Surrogate-model predictions for possibly hypothetical materials (not calculations):

Calculations on amorphous InGaSeS (atomic ratio In:Ga:Se:S = 8:7:20:65) with ML-r2SCAN+rVV10 (remark: a learned potential made the glass) yield a material density of 3.13 g cm⁻³.

With ML-r2SCAN+rVV10, we obtain for amorphous Si57In36B7 oxide (remark: a learned potential made the glass) a material density of 3.82 g cm⁻³.

Calculations on amorphous Nb53Ti24As18Ga5 oxide with ML-r2SCAN+rVV10 (remark: a learned potential made the glass) yield a material density of 4.18 g cm⁻³.

Calculations on amorphous Ag73La16B6In5 oxide with ML-r2SCAN+rVV10 (remark: a learned potential made the glass) yield a material density of 7.10 g cm⁻³.

With ML-r2SCAN+rVV10, we obtain for amorphous Y46Ti30Hf24 oxide (remark: a learned potential made the glass) a material density of 5.96 g cm⁻³.

With ML-r2SCAN+rVV10, we obtain for amorphous Sn–K–W–O (23 at.% Sn, 7.4 at.% K, 5 at.% W and 64.6 at.% O) (remark: a learned potential made the glass) a material density of 5.86 g cm⁻³.

Calculations on Ge32Zn11S57 glass with ML-r2SCAN+rVV10 (remark: a learned potential made the glass) yield a material density of 3.32 g cm⁻³.

With ML-r2SCAN+rVV10, we obtain for amorphous GeSbTeSe (atomic ratio Ge:Sb:Te:Se = 11:48:24:17) (remark: a learned potential made the glass) a material density of 5.72 g cm⁻³.